| compound | space group | functional | estimated E<sub>g</sub>^dir [eV] |
|---|---|---|---|
| AgPb<sub>2</sub>Cd<sub>2</sub>V<sub>3</sub>O<sub>12</sub> | I-4m2, no. 119 | ML-r2SCAN+U | 2.8 |
| ZnCdSnGeAs<sub>4</sub> | P2<sub>1</sub>2<sub>1</sub>2, no. 18 | ML-HSE | 0.5 |
| Ga<sub>2</sub>Pt<sub>2</sub>I<sub>9</sub>Br<sub>3</sub> | P4<sub>2</sub>nm, no. 102 | ML-r²SCAN | 0.9 |
| LuScTl2Ge2Br4Cl2 | P1 | ML-HSE | 1.7 |
| Ag2B4Po7 | P-1 | ML-r²SCAN | 0.6 |
| Ca<sub>3</sub>CrO<sub>4</sub> | Pmmm, no. 47 | ML-HSE | 2.9 |
| Cs<sub>2</sub>Mg<sub>3</sub>Te<sub>4</sub> | Ibam, no. 72 | ML-HSE | 3.5 |
| GdZr2Ni2RuSb3 | P3m1 | ML-HSE | 1.0 |
| Co<sub>2</sub>AsPSe<sub>6</sub> | R3, no. 146 | ML-r2SCAN+rVV10 | 0.8 |
| Sr<sub>2</sub>MgMn<sub>2</sub>(CN<sub>2</sub>)<sub>5</sub> | C2/m, no. 12 | ML-r2SCANh | 3.8 |
| CsRbAgSb | P-3 | ML-r²SCAN | 1.4 |
| Na<sub>2</sub>BeSiSe<sub>4</sub> | C2, no. 5 | ML-r2SCAN+rVV10 | 3.0 |